Estimates from a network trained on simulations for known or invented materials (not first-principles results):

Formula  Method  Remark  n-SBH [eV]
ZrSi in contact with AlN (0001)  ML-r2SCAN with HSE06 band edges  this method failed a lab check  2.51